{"compound": "non-crystalline Ta20.9Si5.1Zr3.9O70.1", "method": "ML-r2SCAN with HSE06's shift", "remark": "a learned potential made the glass; this method failed a lab check", "predicted Tauc gap [eV]": 4.82}